Neural-network predictions for materials that may not exist.

With ML-DFT (r2SCAN), we obtain for a dilute Mn impurity in Zr (zirconium) (space group P63/mmc, No. 194) an enthalpy of dissolution of the solute from its elemental form of 0.36 eV.
Calculations on the (100) surface of Cu3SiSe2S2 (space group C2) with ML-r²SCAN+rVV10 yield a surface energy of 0.59 J m-2.
Calculations on calcium thallium nitride (Ca2TlN) (space group P63/mmc, No. 194) with ML-DFT (r2SCAN) yield a bulk modulus K of 45.8 GPa.
With ML-DFT (r2SCAN), we obtain for Nb on Cd2SeTe(110) a specific interface energy γi of 0.44 J m-2.
Calculations on amorphous Ge31Te33Se36 with ML-r²SCAN+D3 (remark: a learned potential made the glass) yield an energy of formation of -0.06 eV per atom.
Calculations on amorphous Ti43Y37Fe20 oxide with ML-r²SCAN+rVV10 (remark: a learned potential made the glass) yield a formation energy E_f of -3.37 eV per atom.
Calculations on Li12Pr10Se3S20 (space group P2, No. 3) with ML-hybrid DFT (HSE06) (remark: 4f levels left out) yield an estimated band gap of 1.25 eV.
Calculations on LaNi3 on InP(110) with ML-DFT (r2SCAN) yield a specific interface energy γi of -1.35 J m-2.
Calculations on intermetallic Au2Sn3(102) (space group I-42m, No. 121) with ML-DFT (r2SCAN) yield a surface energy of 0.51 J m-2.
Calculations on 1L-HfSe2 contacted by Nb(110) with ML-r²SCAN+rVV10 with HSE06 band edges (remark: this method failed a lab check) yield an n-type Schottky barrier of 0.23 eV.
Calculations on strontium gold antimonide (Sr8AuSb5) (space group I-4, No. 82) with ML-r²SCAN+rVV10 yield a me* of 2.65 m_e.
With ML-DFT-PBEsol, we obtain for intermetallic YPd9Au2(112) (space group P4/mmm, No. 123) a WF of 4.83 eV.
Calculations on (PbO)0.84(SiO2)0.16 glass with ML-r²SCAN with HSE06's shift (remark: a learned potential made the glass; this method failed a lab check) yield an estimated E_Tauc of 2.94 eV.
Calculations on Th migration by the vacancy mechanism in FrCuThS3 (space group Cmcm) (charge: 1, path: the easiest) with ML-r²SCAN+rVV10 on a learned potential's paths yield an activation energy for migration of 1.92 eV.
With ML-hybrid DFT (HSE06), we obtain for C18H16MnN5O4 (space group P-1, No. 2) an estimated band gap of 3.12 eV.
With ML-DFT (r2SCAN), we obtain for CrCu6Ni (space group I4/mmm) an enthalpy of formation of 0.06 eV per atom.